Estimates, from a fitted model

Columns: ML-estimated band gap [eV]; ML-estimated zero-frequency dielectric constant; ML-estimated Young's modulus [GPa]; ML-estimated formation enthalpy [eV/atom]; ML-estimated Debye temperature [kelvins]
O1.9Se0.1 | 3.38 4.25 14.8 0.08 211
Zn0.97Ga0.03Ge0.01S0.99 | 3.47 8.6 86 -1.02 343
EuTlBr3 | 2.48 10.5 23.2 -1.80 126
PdCaP2O7 | 2.41 7.6 91 -2.44 418
VZrN3 | 1.49 26.9 200 -1.21 520
Ba1.25Sr0.75CuP2O8 | 2.89 7.6 78 -2.76 359
Mo0.2W0.8O3 | 2.64 64 164 -2.14 377
Ag1.96Cu0.04MgP2S6 | 2.62 9.5 42.5 -0.55 240
CuInS0.6Se1.4 | 1.10 12.3 62 -0.54 234
I-4 La2CdSe4 | 1.97 17.8 66 -1.81 212
orthorhombic CuScSrTe3 (Cmcm, orthorhombic) | 1.02 18.3 55 -1.27 198
IRuSe | 0.85 11.5 69 -0.35 200
LuAsO3 | 4.04 10.6 100 -2.67 314
Be3O0.16Te1.84Se | 2.44 8.4 108 -0.68 364
Li0.96Rb0.04MnBO3 | 4.44 9.6 110 -2.46 542
CdCl | 3.54 12.8 25.6 -0.98 160
Al0.85In0.15S | 2.65 12.2 48.2 -1.10 282
Na2Ga2SiS6 | 3.64 8.2 38.1 -1.11 268
Cu1.9I0.1PbO2 | 1.82 17.6 51 -0.80 203
AlBa4Dy2O8Br | 4.60 15.2 107 -3.34 314
PrCsTe3O8 | 3.41 17.9 53 -1.84 229
Tb0.12Sb1.88Te3 | 0.29 174 47.8 -0.20 169
NiZr0.95Hf0.05S3 | 0.74 21.8 91 -1.25 324
Hg2.98Cd0.02In2S2Cl8 | 3.51 12.1 21.6 -0.92 135